Task: estimate the ML-r²SCAN result for a neutral C-site vacancy in MgB2C2 (I4/mcm) (C-rich).
Answer: E_form 3.5 eV

Q: What does ML-r²SCAN give for a neutral N vacancy in ScW5N4 (C2/m) (N-rich)?
A: The E_form is 1.7 eV.

Task: estimate the ML-r²SCAN result for a neutral Ge-site vacancy in LaFeGeSi (P2_1/m) (Ge-rich).
Answer: E_form 1.7 eV

Q: What does ML-r²SCAN give for a neutral O-site vacancy in PbCu4(AsO4)3 (P-1) (O-rich)?
A: The E_form is 2.0 eV.

Q: What does ML-r²SCAN give for a neutral Pd-site vacancy in ScPd5Te (P4/mmm) (Pd-rich)?
A: The E_form is 0.8 eV.

Task: estimate the ML-r²SCAN result for a neutral N vacancy in Lu8Zr3Cr7N8 (P-31m) (N-rich).
Answer: E_form 4.1 eV

Q: What does ML-r²SCAN give for a neutral O-site vacancy in sodium tetratitanate (C2/m) (O-rich)?
A: The E_form is 5.5 eV.

Task: estimate the ML-r²SCAN result for a neutral Se-site vacancy in Al2Se6O21 (P-1) (Se-rich).
Answer: E_form 5.6 eV

Task: estimate the ML-r²SCAN result for a neutral Ba-site vacancy in BaSrGa2Ge2 (P6_3/mmc) (Ba-rich).
Answer: E_form 2.7 eV

Q: What does ML-r²SCAN give for a neutral Li-site vacancy in Li3Al2 (R-3m) (Li-rich)?
A: The E_form is 0.8 eV.

Q: What does ML-r²SCAN give for a neutral O-site vacancy in GeNb2O7 (C2) (O-rich)?
A: The E_form is 3.5 eV.

Task: estimate the ML-r2SCAN+U result for a neutral O vacancy in C17H13ClN2O (P-1) (O-rich).
Answer: E_form 3.1 eV

Task: estimate the ML-r²SCAN result for a neutral N-site vacancy in Zr6Ni2N (C2/m) (N-rich).
Answer: E_form 4.3 eV

Task: estimate the ML-r²SCAN result for a neutral Ag-site vacancy in Th9In6Ag2Au (P-3m1) (Ag-rich).
Answer: E_form 0.9 eV

Q: What does ML-r²SCAN give for a neutral O-site vacancy in Na4Sc2Pd3O8 (Immm) (O-rich)?
A: The E_form is 3.0 eV.

Q: What does ML-r2SCAN+rVV10 give for a neutral In-site vacancy in indium antimonide (F-43m) (In-rich)?
A: The E_form is 2.5 eV.

Task: estimate the ML-r²SCAN result for a neutral N-site vacancy in Ti4CN3 (C2/m) (N-rich).
Answer: E_form 2.9 eV

Q: What does ML-r²SCAN give for a neutral In-site vacancy in ZrIn3 (Pm-3m) (In-rich)?
A: The E_form is 0.0 eV.

Q: What does ML-r²SCAN give for a neutral Ag-site vacancy in Ag2GeSeS2 (Cmc2_1) (Ag-rich)?
A: The E_form is 0.7 eV.

Q: What does ML-r2SCAN+rVV10 give for a neutral Mg-site vacancy in Mg4Te3Se (P-43m) (Mg-rich)?
A: The E_form is 4.6 eV.

Q: What does ML-r²SCAN give for a neutral Zr-site vacancy in Zr5Ge2Sb (I4/mcm) (Zr-rich)?
A: The E_form is 2.1 eV.

Task: estimate the ML-r2SCAN+rVV10 result for a neutral Ba-site vacancy in BaGe2Te3 (R-3c) (Ba-rich).
Answer: E_form 4.9 eV

Q: What does ML-r²SCAN give for a neutral O-site vacancy in Zn9Cd3Mo4O24 (P-1) (O-rich)?
A: The E_form is 3.7 eV.

Task: estimate the ML-r²SCAN result for a neutral N vacancy in Sr2NH (R-3m) (N-rich).
Answer: E_form 2.8 eV